Ba3Si4 [Immm] by ML-r2SCAN -> ε_2 at 633 nm 7